SbSc2Sn (Cmcm) by ML-r2SCAN => bulk modulus 71 GPa
BaPt2Zn3 (Cmcm) by ML-r2SCAN => bulk modulus 87 GPa